ML estimates for materials that may not exist (not simulated directly):

| crystal | symmetry | case | theory | remark | result |
|---|---|---|---|---|---|
| monoclinic TaInNi3Ge2 | P21/m | - | ML-PBEsol+SOC | - | resistivity at 300 K 44.7 μΩ cm |
| hexagonal Ta3TeI7 | P63mc | (10-10) facet, from the bulk band edges | ML-r2SCAN+rVV10 | - | ionization potential 5.07 eV |
| orthorhombic Zn2TaN3 | Cmc21 | point defect N_i | ML-r2SCAN with HSE06 band edges | further charges may be stable | transition level above valence band (+1/0) 1.44 eV |
| rhombohedral scandium chromite (ScCrO3) | R-3 | - | ML-r²SCAN | - | bulk modulus 208 GPa |
| LaAlxSc1−xO3 (x = 0.25)/CaxPb1−xHfO3 (x = 0.5) interface, coherently strained to (001)-oriented GdScO3 | - | - | an ML model of a dielectric-dependent hybrid+SOC | this method failed a lab check | electron barrier from the first layer into the second -0.98 eV |
| GaTi2V2N3 | P63/mmc | - | ML-GGA-PBEsol | - | shear modulus 145 GPa |
| tetragonal CuMn2WN4 | I-4 | (213) facet | ML-r²SCAN | - | surface energy 1.54 J/m² |
| tetragonal La2CuBi4 | P-4m2 | (112) facet | ML-r2SCAN+rVV10 | - | work function 4.07 eV |
| monoclinic Fe2VSe3 | P21/m | - | ML-r²SCAN | - | static permittivity 14.9 |
| film of Ti2In5 on AlGaN2(0001) | - | - | ML-r²SCAN | - | interface energy 0.76 J/m² |
| amorphous 92.5SnO2–7.5Ga2O3 (mol%) | - | - | ML-r2SCAN+rVV10 | a learned potential made the glass | formation energy -1.76 eV/atom |
| orthorhombic KCa4(BO3)3 | Ama2 | point defect Pd_B | ML-HSE | further charges may be stable | transition level above valence band (0/-1) 2.77 eV |
| amorphous 49.3In2O3–25.4SnO2–14.9WO3–10.4SiO2 (mol%) | - | - | ML-r2SCAN+rVV10 | a learned potential made the glass | density 6.59 g/cm³ |
| single-layer ZrS3/Ir(100) | - | - | ML-r2SCAN+rVV10 with HSE06 band edges | this method failed a lab check | electron barrier 0.29 eV |
| alpha-alane (aluminum trihydride) | - | - | ML-r²SCAN | - | electronic permittivity 4.21 |
| amorphous 60.1HfO2–15.3Ta2O5–17.2MgO–7.4La2O3 (mol%) | - | - | ML-r2SCAN+rVV10 | a learned potential made the glass | density 8.12 g/cm³ |
| orthorhombic RhCuZn2 | Cmme | (110) facet | ML-r²SCAN | - | surface energy 1.63 J/m² |
| film of Al(001) on YB6(111) | - | - | ML-r2SCAN+rVV10 | this method failed a lab check | work of separation 1.56 J/m² |
| hexagonal trigermanium tetranitride (Ge3N4) | P63/m | point defect C_N | ML-HSE | further charges may be stable | transition level above valence band (0/-1) 2.00 eV |
| monoclinic Cs2NaYI6 | P21/c | - | ML-r²SCAN | without LO-TO splitting | top optical phonon 180 cm⁻¹ |
| Be0.8Hf0.2O1.2 on top of 4H-SiC | - | - | ML-r2SCAN with hybrid band edges | a learned potential made the glass; this method failed a lab check | electron barrier 1.60 eV |
| orthorhombic PdRu2B | Cmcm | - | ML-r²SCAN | - | estimated band gap 0.00 eV |
| amorphous 38.9Al2O3–45.8SrO–15.3SiO2 (mol%) | - | - | ML-r2SCAN+rVV10 | a learned potential made the glass | Young's modulus 83 GPa |
| hexagonal CaAuBi | P63mc | - | ML-HSE | - | estimated band gap 0.00 eV |